Machine-learning estimates, not calculations

{"formula": "monoclinic hafnium oxide", "sg": "P2₁/c, no. 14", "case": "La_{Hf}-Re_{Hf} pair", "xc": "estimated HSE06", "remark": "shallow levels aren't counted", "(0/-1) thermodynamic transition level above the valence band edge [eV]": 3.92}
{"formula": "4H-silicon carbide", "sg": "P6₃mc, no. 186", "case": "P_{C}-Zr_{Si} pair", "xc": "estimated HSE06", "complex binding energy for neutral pair from neutral constituents (positive means attraction) [eV]": 0.98}
{"formula": "monoclinic zirconia", "case": "Ca_{Zr}-Cd_{Zr} pair", "xc": "estimated HSE06", "remark": "shallow levels aren't counted", "(0/-1) thermodynamic transition level above the valence band edge [eV]": 1.04}